ML estimates for real and hypothetical materials (not calculations).

amorphous Ba<sub>58</sub>Ti<sub>42</sub> by ML-DFT (r2SCAN) (remark: a learned potential made the glass) -> formation energy per atom 0.12 eV per atom
In<sub>0.5</sub>Al<sub>0.1875</sub>Ga<sub>0.3125</sub>As–In<sub>0.75</sub>Al<sub>0.25</sub>As heterointerface on InP(001) by ML-HSE06 + SOC (remark: this method failed a lab check) -> conduction band offset (In<sub>0.75</sub>Al<sub>0.25</sub>As relative to In<sub>0.5</sub>Al<sub>0.1875</sub>Ga<sub>0.3125</sub>As) 0.00 eV
AgBiSnTe<sub>3</sub> (#11) by ML-r2SCAN+rVV10 (remark: without LO-TO splitting) -> highest phonon wavenumber at q = 0 (without LO–TO splitting) 140 1/cm
In5Se7 (C2/m), (100) surface by ML-DFT (r2SCAN) -> surface energy 0.18 J/m²
LaPb3 on 4H-SiC(000-1) by ML-DFT (r2SCAN) -> interface energy per unit area 1.54 J/m²
Nb2Pd3Se8 (Pbam), F on Se's site by ML-hybrid DFT (HSE06) (remark: further charges may be stable) -> charge-state transition level (+/0) referenced to the VBM 0.65 eV
amorphous Si-Pb-Al-O-N (cation ratio Si:Pb:Al = 74:18:8, N/(N+O) = 0.06) by ML-r2SCAN with HSE06's shift (remark: a learned potential made the glass; this method failed a lab check) -> estimated Tauc gap 4.95 eV
Ti<sub>2</sub>Cu<sub>3</sub> on top of 4H-SiC(000-1) by ML-DFT (r2SCAN) -> interface energy per unit area 1.15 J/m²
Ti<sub>0.9</sub>P<sub>0.1</sub>O<sub>2.05</sub>/3C-SiC heterojunction by ML-r2SCAN with hybrid band edges (remark: a learned potential made the glass; this method failed a lab check) -> electron injection barrier 0.88 eV
monolayer PtSe2 on Au(110) by ML-r2SCAN+rVV10 with HSE06 band edges (remark: this method failed a lab check) -> electron injection barrier 0.79 eV
Sc2(SO4)3 (R-3c) by ML-r2SCAN+rVV10 -> bulk modulus 64 GPa
Cu(001) on YVO4(100) (zircon structure) by ML-r2SCAN+rVV10 with HSE06 band edges -> electron injection barrier 0.33 eV
Cs2KInF6 (Fm-3m) by ML-DFT (r2SCAN) -> E<sub>f</sub> -3.04 eV per atom
Hf<sub>2</sub>Pd on top of diamond(001) by ML-r2SCAN with HSE06 band edges (remark: this method failed a lab check) -> electron injection barrier 3.93 eV
orthorhombic SiSe<sub>2</sub>(010) deposited on rhombohedral GaF<sub>3</sub>(0001) by ML-r2SCAN+rVV10 with HSE06 band edges -> valence band offset (SiSe<sub>2</sub> relative to GaF<sub>3</sub>) 5.57 eV
rutile-type TiO<sub>2</sub>(101) covered by Pb(001) by ML-r2SCAN+rVV10 with HSE06 band edges -> electron injection barrier 0.40 eV
cubic Li(100)/cubic Ca<sub>3</sub>SnO(100) interface by ML-r2SCAN+rVV10 with HSE06 band edges (remark: this method failed a lab check) -> electron injection barrier 0.47 eV
InAl<sub>2</sub>UO<sub>6</sub> (#33) by ML-r2SCAN+U -> E<sub>f</sub> -3.04 eV per atom
Cs<sub>2</sub>HfS<sub>3</sub> (#12) by ML-DFT (r2SCAN) -> electron band mass 0.99 mₑ
GaAsO<sub>3</sub> (#152), neutral vacant O site, at the O-rich extreme by ML-hybrid DFT (HSE06) -> formation energy E<sub>f</sub> 3.69 eV
Sr<sub>5</sub>Ta<sub>4</sub>O<sub>15</sub> (#165), Sr hopping between interstitial positions, ion charge: 2, path: the easiest by ML-HSE06 on a learned potential's paths -> E<sub>mig</sub> 0.36 eV
HfRh on top of GaN(10-10) by ML-r2SCAN with HSE06 band edges (remark: this method failed a lab check) -> electron injection barrier 0.65 eV
CoSe<sub>2</sub> (#205), neutral vacant Co site, at the Co-rich extreme by ML-DFT (r2SCAN) -> formation energy E<sub>f</sub> 1.04 eV
SrGa<sub>3</sub>As<sub>2</sub>AuSe<sub>9</sub> (#4) by ML-r2SCAN+rVV10 -> α<sub>V</sub>/3 at 300 K 12.4 ppm/K
Cd<sub>6</sub>AuSb<sub>2</sub> (#189) by ML-DFT (r2SCAN) -> bare plasma frequency ω<sub>pl</sub> 4.44 eV
LiSmCu<sub>2</sub>P<sub>2</sub> (#164) by ML-DFT (r2SCAN) -> resistivity ρ at 300 K 37.2 μΩ-cm
NbV<sub>2</sub>W(111) (#225) by ML-DFT (r2SCAN) -> surface energy 2.93 J/m²
Ra<sub>3</sub>Mg<sub>5</sub>Si<sub>8</sub>O<sub>24</sub> (#1) by ML-DFT (r2SCAN) -> estimated band gap 5.09 eV
Si (#227), H at an interstitial site by ML-hybrid DFT (HSE06) (remark: further charges may be stable) -> charge-state transition level (+/0) referenced to the VBM 0.78 eV
Au2GeBi (P21/m) by ML-DFT (r2SCAN) -> E<sub>f</sub> 0.06 eV per atom
K2SiSe3 (P-1) by ML-r2SCAN and r2SCAN+rVV10 -> high-frequency relative permittivity 3.85
TiInSi (Pnma), (210) surface by an ML model of the study of adsorption in HSE06+D4 (starting from r2SCAN's structures) -> energy change on sulfur adsorption using the HSE06 hybrid functional with Grimme's D4 dispersion -1.95 eV